Output of a DFT surrogate for real and hypothetical materials:

When a (102)-oriented Ta3GaS3F24 surface (Pnma) is calculated with ML-r2SCAN+rVV10, the ionization potential (IP) is 8.40 eV.
When the (11-1) facet of thallium zinc gallium oxide TlZnGa5O10 (P21/c) is calculated with ML-r²SCAN, the ionization potential (IP) is 6.95 eV.
When the (10-3) surface of VB2O5 (C2) is calculated with ML-r²SCAN, the ionization potential (IP) is 6.19 eV.
When the (10-10) facet of scandium oxide Sc2O3 (P31c) is calculated with ML-r2SCAN+rVV10, the ionization potential (IP) is 6.23 eV.
We ran ML-r²SCAN on a (001)-oriented Ni2AlSbO6 surface (P21/c) and found that its ionization potential (IP) is 5.93 eV.
When a (001)-oriented PdTeO3 surface (C2/m) is calculated with ML-r2SCAN+rVV10, the ionization potential (IP) is 4.76 eV.
When the (100) surface of CsRb2AuPb3Sn (Pmn21) is calculated with ML-r2SCAN+rVV10, the ionization potential (IP) is 2.56 eV.
When a (10-11)-oriented Bi2Ge2Se5 surface (P-3m1) is calculated with ML-r²SCAN, the ionization potential (IP) is 5.16 eV.
We ran ML-r²SCAN on a (001)-oriented Rb2Se2O7 surface (P-1) and found that its ionization potential (IP) is 7.16 eV.
We ran ML-r²SCAN on a (10-11)-oriented I2O7 surface (R-3) and found that its ionization potential (IP) is 8.02 eV.
When a (010)-oriented K4NaSb3Br2O10 surface (Fddd) is calculated with ML-r²SCAN, the ionization potential (IP) is 5.22 eV.
When a (111)-oriented Ra2Sb2O7 surface (P-1) is calculated with ML-r²SCAN, the ionization potential (IP) is 5.42 eV.